Calculated results with some random noise added

Within approximate DFT-HSE06, the Nb_Hf-Si_Hf associate in monoclinic HfO₂ is found to have a binding energy of the complex for Nb_Hf[+1] + Si_Hf[+1] → (Nb_Hf–Si_Hf)[+2] (energy cost of separating the pair) of 0.07 eV.